Estimated by a model fitted to DFT

* 3C-silicon carbide in F4̄3m, nitrogen at the silicon position adjacent to sulfur at the carbon position: surrogate HSE06 hybrid DFT binding energy Eb for Fermi level in the middle of the gap (> 0 is attractive) 0.17 eV
* monoclinic hafnia, arsenic at the oxygen position adjacent to manganese at the hafnium position: ML-HSE06 hybrid DFT binding energy Eb for As_{O}••••• + Mn_{Hf}′ -> (As_{O}–Mn_{Hf})•••• (> 0 is attractive) 3.22 eV
* wurtzite gallium nitride, nitrogen antisite on the gallium site adjacent to beryllium in an interstitial position: ML-HSE06 hybrid DFT binding energy Eb for Fermi level at the conduction band minimum (> 0 is attractive) 4.12 eV
* θ-aluminum oxide in C2/m, zinc at the aluminum position adjacent to an oxygen vacancy: ML-predicted HSE06 hybrid DFT binding energy Eb for Zn_{Al}′ + V_{O}× -> (Zn_{Al}–V_{O})′ (> 0 is attractive) 1.11 eV
* beta-gallium(III) oxide in C2/m, manganese at the gallium position adjacent to antimony at the gallium position: ML-predicted HSE06 hybrid DFT binding energy Eb for Mn_{Ga}× + Sb_{Ga}•• -> (Mn_{Ga}–Sb_{Ga})•• (> 0 is attractive) 0.13 eV
* alpha-germanium, tellurium at a substitutional site adjacent to chlorine in an interstitial position: ML-HSE06 hybrid DFT binding energy Eb for Te_{Ge}•• + Clᵢ• -> (Te_{Ge}–Clᵢ)••• (> 0 is attractive) -0.48 eV
* bixbyite indium(III) oxide, copper at the indium position adjacent to lithium at the indium position: ML-estimated HSE06 hybrid DFT binding energy Eb for Fermi level at the conduction band minimum (> 0 is attractive) -1.13 eV
* baddeleyite (zirconium dioxide), beryllium at the zirconium position adjacent to iodine at the oxygen position: ML-estimated HSE06 hybrid DFT binding energy Eb for Be_{Zr}′′ + I_{O}• -> (Be_{Zr}–I_{O})′ (> 0 is attractive) 2.4 eV